Machine-learning estimates, not calculations

formula; functional; remark; ideal work of separation (W_sep) [J/m2]
MnSb(10-11) on top of Na2PtO2(011); ML-predicted r2SCAN+rVV10; this method failed a lab check: work of separation; 0.75
Zr5Te4(110) on top of AlN(10-10); ML-predicted r2SCAN+rVV10; this method failed a lab check: work of separation; 1.06
Ge2As2Te5(0001) on top of KYS2(0001); ML-predicted r2SCAN+rVV10; -; 0.26
Hf2Si(001) on top of WSi2(001); ML-predicted r2SCAN+rVV10; -; 4.52
NiMnSb(110) on top of As2S3(010); ML-predicted r2SCAN+rVV10; this method failed a lab check: work of separation; 1.27
YbSi2(11-20) on top of Hf2Si(211); ML-predicted r2SCAN+rVV10; -; 2.66
BaSiO3(001) on top of InN(11-20); ML-predicted r2SCAN+rVV10; -; 0.81
MgPd(111) on top of CaGeN2(001); ML-predicted r2SCAN+rVV10; this method failed a lab check: work of separation; 2.06
YBO3(100) on top of HfSiO4(101); ML-predicted r2SCAN+rVV10; -; 2.36
YSF(0001) on top of SrCl2(110); ML-predicted r2SCAN+rVV10; -; 0.69
Cmcm TaB(001) on R-3m CdCN2(01-12); ML-predicted r2SCAN+rVV10; this method failed a lab check: work of separation; 1.9
LuPd(110) on top of Ti2GaN(10-11); ML-predicted r2SCAN+rVV10; -; 2.37